Calculated results with some random noise added

| crystal | space group | case | functional | remark | result |
|---|---|---|---|---|---|
| alpha-quartz SiO2 | P3221 | C on O's site next to Mg on Si's site | approximate HSE06 | C_O–Mg_Si(+2) has rearranged away from the named sites; C_O–Mg_Si(+2) may not be converged; the host may rearrange around Mg_Si(0) | binding energy of the complex (C_O²⁺ + Mg_Si⁰ -> (C_O–Mg_Si)²⁺, energy released on pairing) 8.7 eV |
| gallium(III) arsenide (GaAs) | - | Te_As-Mg_Ga | approximate HSE06 | - | binding energy of the complex (Mg_Ga⁻ + Te_As⁺ -> (Mg_Ga–Te_As)⁰, energy released on pairing) 0.8 eV |